These calculated values have been blurred a little, so none is exact.

If approximate r2SCAN (VASP, relaxed) is used for a-Ti0.50Si0.50/Si contact sample #17 with Si-site B in the film (site #8, neighbors 7 × Ti, 3 × Si), the resulting bulk-to-site segregation energy is about -0.81 eV.
The approximate HSE06 with spin–orbit coupling conduction band discontinuity ΔEc (positive if higher in GaAs0.125P0.5625Sb0.3125) for the Ge/GaAs0.125P0.5625Sb0.3125 heterojunction grown on GaAs(110) (remark: this method failed a lab check: barrier for electrons) is 0.2 eV.
For diffusion of gallium-site hafnium via gallium vacancies in gallium nitride (GaN) (q=-2), the highest TS energy among impurity hops expected from approximate HSE06 is about 2.1 eV.
For a system consisting of sulfur hopping between interstitial positions in polar orthorhombic hafnium oxide (Pca21, q=-2), the approximate r²SCAN migration energy barrier along the [0 0 1] direction is 0.7 eV.
Within the approximate HSE06 approximation, the (-3/-2) triple acceptor level above the valence band for the Si_Al–Zr_Al pair in α-alumina (remark: some electrons of Si_Al–Zr_Al(-3) may be the host's own) takes the value about 7.69 eV.
The entry for P-3m1 CaCd2P2(10-11) on I4/mcm SrS2(100) records the approximate r2SCAN+rVV10 with HSE06 band edges valence band discontinuity ΔEv (positive if higher in CaCd2P2) as 1.15 eV.
Applied to H-doped W at 700 K, approximate r²SCAN gives the segregation energy at the most favourable site as -1.29 eV.
What does approximate PBE0 give for the (+4/+6) transition level above the valence band of the S_O–O_i pair in monoclinic hafnium oxide (remark: S_O–O_i(+6) has rearranged away from the named sites; S_O–O_i(+6) may not be converged; S_O–O_i(+4) has rearranged away from the named sites)? about 1.53 eV.
In the approximate r²SCAN description of the Ba_Hf–S_O pair in monoclinic hafnium oxide (remark: the host may rearrange around Ba_Hf(0)), the binding energy Eb (> 0 is attractive) for Ba_Hf^{0} + S_O^{+2} -> (Ba_Hf-S_O)^{+2} is about 3.45 eV.
